Values estimated by a neural network (not calculations).

| formula | space group | system | method | formation energy [eV] |
|---|---|---|---|---|
| LaCoSi | #69 | V_La[0] center, La-rich | ML-r2SCAN | 3.44 |
| BaCuGe2O6 | #142 | V_O[0] center, O-rich | ML-r2SCAN | 3.30 |
| BaTb2O4 | #11 | V_O[0] center, O-rich | ML-r2SCAN | 6.85 |
| CuAlCr4Se8 | #216 | V_Se[0] center, Se-rich | ML-r²SCAN+rVV10 | 3.15 |
| C5H6N2OSe | P21 | neutral C vacancy, C-rich | ML-r2SCAN | 0.22 |
| LiNbS2 | #194 | V_S[0] center, S-rich | ML-r2SCAN | 4.01 |
| Mg4PtCu2Fe | #166 | V_Pt[0] center, Pt-rich | ML-r2SCAN | 2.33 |
| Lu8O11 | #9 | V_Lu[0] center, Lu-rich | ML-r2SCAN | 3.47 |
| Sr6PtBi2 | Pmn21 | neutral Bi vacancy, Bi-rich | ML-r2SCAN | 3.26 |
| orthorhombic GdVO3 | - | Vac_Gd[0] center, Gd-rich | ML-r²SCAN+U | 6.58 |
| ordered In0.5Al0.5P | #31 | V_In[0] center, In-rich | ML-r²SCAN+rVV10 | 4.55 |
| Sc3HfPd4 | #166 | V_Sc[0] center, Sc-rich | ML-r2SCAN | 2.08 |
| Sr2RhNb | #160 | V_Nb[0] center, Nb-rich | ML-r2SCAN | 1.56 |
| Na6MgAl2Cu6Se13 | #148 | V_Mg[0] center, Mg-rich | ML-r2SCAN | 4.31 |
| La3Pd4Sb4 | Immm | neutral Sb vacancy, Sb-rich | ML-r2SCAN | 2.41 |
| ScAl7P8 | Cm | neutral P vacancy, P-rich | ML-r2SCAN | 4.12 |